Hf2TiO6 (Fddd), (131) surface by ML-DFT (r2SCAN) → E_vac − E_VBM 7.20 eV
orthorhombic NiO₄S(001) surface (Pnma, #62) by ML-DFT (r2SCAN) → E_vac − E_VBM 7.91 eV